{"formula": "cubic Pd3Sn(110) on rhombohedral RbLuSe2(11-20), fit 2", "xc": "ML-r2SCAN+rVV10 with HSE06 band edges", "remark": "this method failed a lab check", "electron barrier [eV]": 1.2}